Surrogate-model predictions for known or invented materials.

At the ML-r²SCAN and r²SCAN+rVV10 level, BaYAgTe2Se [Cmcm, orthorhombic] shows an electronic part of the relative permittivity (ε_el) of 7.6.